ML-r²SCAN+rVV10 gives trigonal Sb₂Te (0001) on top of tetragonal SnO₂ (110) (remark: this method failed a lab check) a work of separation of 0.6 J/m².

ML-r²SCAN with HSE06's shift gives amorphous Si25As17Se58 (remark: a learned potential made the glass; this method failed a lab check) an estimated Tauc gap of 2.1 eV.

ML-DFT-r2SCAN predicts that Mg₂BeO₃ in Pmn2₁ has a static permittivity of 7.

ML-r²SCAN+rVV10 gives double-layer Ca₅O₂I₆ (remark: this method failed a lab check) a work of separation of 0.23 J/m².

ML-r²SCAN+rVV10 predicts that rhombohedral Ni₃S₂ (101̄1) on top of cubic HfN (100) (remark: this method failed a lab check) has a work of separation of 2.2 J/m².

ML-DD-RSH-CAM with spin-orbit coupling predicts that Cs₂BaPb₂Se₄ in C2/m has an estimated band gap of 1.8 eV.

ML-r²SCAN+rVV10 gives Co₄AsS₃ in I4/mmm a shear modulus of 68 GPa.

ML-r²SCAN+rVV10 with HSE06 band edges gives the 1L MoSSe (Se side down)/Al (111) interface (remark: this method failed a lab check) an electron barrier of 0.7 eV.